crystal & symmetry & method & result \\
\hline
La3Zn4Sn2 & C2/m & ML-r²SCAN & elastic constant (C33) 103 GPa \\
Eu2Y5Mg3Al5 & P21/m, no. 11 & ML-r2SCAN+rVV10 & states at Fermi level 0.6 per eV per atom \\
RaHf2ZrSc3Sb5 & R3m & ML-r2SCAN+rVV10 & formation energy with spin-orbit coupling -0.8 eV/atom \\
GaH12C5ClO & R3m & ML-HSE06 & electronic polarisability 14 Å³ per formula unit \\